Surrogate-model predictions

Crystal	Symmetry	Case	Method	Result
AlN	-	Zr-As pair (Zr_Al–As_N)	ML-estimated HSE06 hybrid DFT	binding energy E_b (positive if bound) for (As_N-Zr_Al) (q = +1) formed from As_N (q = 0) + Zr_Al (q = +1) 0.13 eV
alpha-quartz SiO₂	P3₂21, trigonal	F-Nb pair (Fᵢ–Nb_Si)	surrogate HSE06 hybrid DFT	binding energy E_b (positive if bound) for (Nb_Si-Fᵢ) (q = -2) formed from Nb_Si (q = -1) + Fᵢ (q = -1) -0.03 eV
Ge	-	Mn-C pair (Mnᵢ–C_Ge)	ML-HSE06 hybrid DFT	binding energy E_b (positive if bound) for (C_Ge-Mnᵢ) (q = +2) formed from C_Ge (q = 0) + Mnᵢ (q = +2) 0.12 eV
GaN	-	H-As pair (Hᵢ–As_Ga)	estimated HSE06 hybrid DFT	binding energy E_b (positive if bound) for (As_Ga-Hᵢ) (q = +3) formed from As_Ga (q = +2) + Hᵢ (q = +1) -0.85 eV
monoclinic ZrHfO₄	Pc, monoclinic	O-Si pair (Oᵢ–Si_Zr), atomically ordered alloy	ML-estimated HSE06 hybrid DFT	binding energy E_b (positive if bound) for neutral defects 0.89 eV
zincblende SiGe	-	Sn-Al pair (Sn_Ge–Al_Si), atomically ordered alloy	surrogate HSE06 hybrid DFT	binding energy E_b (positive if bound) for (Al_Si-Sn_Ge) (q = -1) formed from Al_Si (q = -1) + Sn_Ge (q = 0) -0.05 eV
h-BN	-	N-F pair (N_B–F_N)	ML-predicted HSE06 hybrid DFT	binding energy E_b (positive if bound) for (F_N-N_B) (q = +1) formed from F_N (q = +1) + N_B (q = 0) 3.35 eV
MgO	-	Mg-Cr pair (Mgᵢ–Crᵢ)	ML-HSE06 hybrid DFT	binding energy E_b (positive if bound) for (Crᵢ-Mgᵢ) (q = 0) formed from Crᵢ (q = 0) + Mgᵢ (q = 0) 1.04 eV
beta-Si3N4	P63/m	Al on Si's site next to Lu on Si's site	ML-predicted HSE06 hybrid DFT	binding energy E_b (positive if bound) for (Al_Si-Lu_Si) (q = 0) formed from Al_Si (q = 0) + Lu_Si (q = 0) 0.51 eV
InGaZnO4	P2/m	B on Zn's site next to Be on Ga's site, an ordered alloy	ML-predicted HSE06 hybrid DFT	binding energy E_b (positive if bound) for neutral defects 2.66 eV
sapphire (Al₂O₃)	-	Zr-Ta pair (Zr_Al–Ta_Al)	ML-predicted HSE06 hybrid DFT	binding energy E_b (positive if bound) for neutral defects 1.52 eV
3C-SiC	-	Cu-Sc pair (Cuᵢ–Sc_Si)	ML-estimated HSE06 hybrid DFT	binding energy E_b (positive if bound) for neutral defects 2.89 eV